Output of a DFT surrogate for known or invented materials (not first-principles results):

HgCdS (Hg content 56.25%)/InAlAs (In content 62.5%) heterostructure, coherently strained to (001)-oriented InP by ML-HSE06+SOC (remark: this method failed a lab check) -> VBO (Hg<sub>0.5625</sub>Cd<sub>0.4375</sub>S − In<sub>0.625</sub>Al<sub>0.375</sub>As) -0.69 eV
AlGaSb (Al content 37.5%)/In<sub>0.125</sub>Ga<sub>0.875</sub>As<sub>0.375</sub>P<sub>0.625</sub> heterostructure, coherently strained to (001)-oriented GaAs by ML-HSE06+SOC (remark: this method failed a lab check) -> VBO (Al<sub>0.375</sub>Ga<sub>0.625</sub>Sb − In<sub>0.125</sub>Ga<sub>0.875</sub>As<sub>0.375</sub>P<sub>0.625</sub>) 1.19 eV